Estimated by a model fitted to DFT

formula  space group  case  method  remark  result
wurtzite GaN  P63mc  V_Ga-Li_i complex  surrogate HSE06  shallow levels aren't counted  transition level below conduction band (-1/-2) 1.73 eV
monoclinic HfO2  -  vacancy of Hf next to interstitial O  ML-estimated HSE06  -  binding energy (attraction positive) for v_Hf(-4) + O_i(0) → v_Hf–O_i(-4) 1.27 eV
wurtzite ZnO  -  extra, interstitial Zn atom beside a Cl atom occupying an O site  ML-HSE06  shallow levels aren't counted  ε(+3/+1) − E_V 2.31 eV
wurtzite AlN  P63mc  Cd on Al's site next to Mn on Al's site  estimated HSE06  shallow levels aren't counted  +1/0 ionization level above the VBM 1.11 eV
rutile GeO2  -  single Ni interstitial as a nearest neighbour of the Al-on-Ge substitution  estimated HSE06  shallow levels aren't counted  transition level above valence band (0/-1) 3.5 eV
crystalline InGaZnO4, with Ga and Zn ordered in rows  -  Cd on Zn's site next to Nb on Zn's site  ML-estimated HSE06  shallow levels aren't counted  +3/+2 thermodynamic level (from VBM) 2.15 eV
zinc-blende CdTe  -  Hf-on-Cd substitution paired with the Cd interstitial at nearest-neighbour distance  ML-HSE06  shallow levels aren't counted  transition level for +2/+1 relative to the VBM 1.43 eV
α-Al2O3  R-3c  Ta_Al-N_i pair  surrogate HSE06  -  binding energy for E_F pinned at the valence band's top -1.75 eV
rutile TiO2  -  Ni at an interstitial site adjacent to B substituting for Ti  ML-estimated HSE06  -  binding energy for E_F pinned at the host's own trapped hole's level 0.68 eV
rutile SnO2  -  nearest-neighbor pair of Si at a Sn site and Ga substituting for O  surrogate HSE06  -  complex binding energy with E_F at mid-gap 1.78 eV
rock-salt MgO  -  H_i interstitial beside substitutional Se on the O sublattice  surrogate HSE06  shallow levels aren't counted  transition level above valence band (+3/+2) 0.39 eV
bixbyite In2O3  -  complex of Be on the In site and a W_In substitution  ML-estimated HSE06  -  binding energy (positive if they attract) (Fermi level at the host's own trapped hole's level) -0.32 eV
β-Si3N4  -  Sc on Si's site next to a vacancy of N  estimated HSE06  shallow levels aren't counted  transition level below conduction band (-1/-2) 1.93 eV
ZrSiO4  -  Sn interstitial [+2], zircon-type  ML-r2SCAN  -  energy barrier for diffusion (excluding formation) 0.66 eV
4H-SiC  -  substitutional Sb on the Si site immediately neighbouring the Na-on-Si substitution  estimated HSE06  shallow levels aren't counted  transition level above valence band (0/-1) 1.2 eV
zinc-blende BAs  -  Cu in place of one B atom paired with a Se atom occupying an As site  surrogate HSE06  shallow levels aren't counted  (+1/0) level measured from the valence band maximum 0.04 eV